compound, functional, remark, barrier height Φ_Bn [eV]
Pm-3m ScRh3(110) on P63mc AlN(10-10), ML-r2SCAN+rVV10 with HSE06 band edges, this method failed a lab check, 3.0
Im-3m Li(110) on I4/mmm Ca4P2O(001), ML-r2SCAN+rVV10 with HSE06 band edges, this method failed a lab check, 0.1